In place of calculations or measurements, all entries below give a machine-learned model's estimate of what the named method would yield. Some random noise has been added.

The ML-predicted r2SCAN+rVV10 functional places the relaxed work of separation (impurity left on the energetically preferred surface) for Cu3Au(111) on MgO(001) (rock salt structure) with 1.1e15 C atoms per square centimetre where the two meet (remark: this method failed a lab check: a work of adhesion's change between two substrates) at 0.2 J/m².
The ML-predicted r2SCAN result for the segregation energy (best interface site versus semiconductor bulk, negative values favour pile-up) of the O_i defect at the interface between Ca5Ge3 and SiGe(001) (remark: an idealized interface) is -2.3 eV.
The ML-predicted r2SCAN result for the relaxed separation work of an interface holding Mg at 1/4 monolayer coverage between Cr(110) and HfO2(111) (baddeleyite structure) (remark: not checked against measurements) is 0.6 J/m².
At the ML-predicted HSE06 level, the trap binding energy (last interstitial only, all species neutral, positive if trapped) for the Ga2V cluster in Si after capturing Cl at an interstitial site is 4.7 eV.
For reference, the ML-predicted r2SCAN+rVV10 relaxed separation work (lower of the values for leaving the impurity on the film or on the substrate) for CuAl2-type Ni2B(101) covered first with 4.2 S atoms per square nanometre and then with Pt(111) (remark: this method has passed no lab check, and failed one on pairs that react) is 2.1 J/m².
Density functional theory with ML-predicted HSE06 puts the interstitial trapping energy (energy before capture minus energy after, neutral charge states throughout) for silicon containing Au at an interstitial site attached to the dopant-decorated vacancy Ge4V at 5.09 eV.
Based on ML-predicted HSE06, the neutral-state binding energy for the nearest-neighbour configuration of Re substituting for Ge and Re substituting for Ge in SiGe, ordered as zinc blende (the real alloy is random) is estimated at 0.5 eV.
The table lists the ML-predicted r2SCAN work of separation after relaxation for the Ni(001)-on-O-ended PtCoO2(0001) (delafossite structure) interface carrying N at a coverage of 0.44 ML (remark: not checked against measurements) as about 1.89 J/m2.
The value we adopt for the ML-predicted HSE06 total neutral-cluster binding energy of the Zn2As2V complex in Si is 7.2 eV.
The ML-predicted r2SCAN prediction for the interface segregation energy (referenced to the dopant inside the semiconductor, negative if the best interface site attracts it) of the Cr3Si (A15)/Si(110) heterointerface hosting the S-on-Si substitution (remark: an idealized interface) is -2.37 eV.
The predicted separation energy per unit area (after relaxation, impurity kept on the side that minimizes the energy) for an overlayer of Co(0001) on N-ended δ-MoN-type MoN(11-20) with 0.62 ML of B at the buried interface (remark: this method has passed no lab check, and failed one on pairs that react), using ML-predicted r2SCAN+rVV10, is 2.3 J/m2.
In the ML-predicted HSE06 description of C containing one Hf atom in an interstitial position and an extra Zr atom between lattice sites as nearest neighbours, the pair dissociation energy (energy needed to split the neutral pair into isolated neutral defects) is 5.4 eV.
Density functional theory with ML-predicted r2SCAN+rVV10 puts the relaxed interfacial work of separation for an interface holding 0.73 ML of S between Pd(111) and olivine-type BeAl2O4(100) (remark: this method failed a lab check: a work of adhesion's change between two substrates) at 0.86 J/m2.
